Formula & Method & Work per unit area to rigidly separate the interface [J/m^2] \\
\hline
single-layer bismuth selenide on a hafnium (0001) electrode & ML-r2SCAN+rVV10 & 5.2 \\
monolayer WSe2 on Hf(0001) & ML-r2SCAN+rVV10 & 1.7 \\
monolayer phosphorene on VS2 & ML-r2SCAN+rVV10 & 0.3 \\
single-layer h-BN on a 1T-TaS$_{2}$ electrode & ML-r2SCAN+rVV10 & 0.3 \\
single-layer α-In$_{2}$Se$_{3}$ (tetrahedral indium down) on a rhodium (111) electrode & ML-r2SCAN+rVV10 & 1.2 \\
monolayer MoSe2 on 1T-TaS2 & ML-r2SCAN+rVV10 & 0.3 \\
single-layer bismuth selenide on a thallium (0001) electrode & ML-r2SCAN+rVV10 & 0.5 \\
single-layer platinum disulfide on a vanadium ditelluride electrode & ML-r2SCAN+rVV10 & 0.3 \\
single-layer hafnium disulfide on a zinc (0001) electrode & ML-r2SCAN+rVV10 & 0.5 \\
single-layer tin diselenide on a PtTe electrode & ML-r2SCAN+rVV10 & 0.3 \\
single-layer WSSe (Se side down) on an yttrium (0001) electrode & ML-r2SCAN+rVV10 & 1.4 \\
single-layer hafnium disulfide on a platinum ditelluride electrode & ML-r2SCAN+rVV10 & 0.3 \\